Machine-learning estimates, not calculations

ML-predicted HSE06 predicts that the 1NN complex of Na at an interstitial site with C occupying one Hf site in monoclinic HfO2 in P21/c has a binding energy (positive if they attract) (C_Hf(-4) + Na_i(-1) → C_Hf–Na_i(-5)) of 2.58 eV. ML-predicted HSE06 predicts that the Na_Si-P_Si pair in alpha-quartz SiO2 in P3221 has a neutral-state association energy of 6.48 eV. estimated HSE gives a substitutional S atom paired with a vanadium interstitial in c-silicon (remark: shallow levels aren't counted) a transition level ε(0/1+) measured from the VBM of 0.92 eV. ML-HSE06 gives a single N atom replacing Si immediately neighbouring substitutional B on the C site in 4H-SiC in P63mc (remark: shallow levels aren't counted) a +1/0 level relative to the VBM of 0.22 eV. ML-predicted HSE06 gives Na at an interstitial site immediately neighbouring O at a site normally held by N in wurtzite GaN a fixed-charge binding energy (q = +2) of -0.53 eV. ML-predicted HSE06 gives the Sn-on-Al substitution with the Ga_Al substitutional defect as its nearest neighbour in alpha-Al2O3 in R-3c a binding energy (positive if they attract) (Ga_Al(0) + Sn_Al(+1) → Ga_Al–Sn_Al(+1)) of 0.03 eV. ML-predicted HSE06 predicts that O-site As with an adjacent O vacancy [+1] in ZrO2 in P21/c (monoclinic) has a long-range migration barrier of 2.65 eV.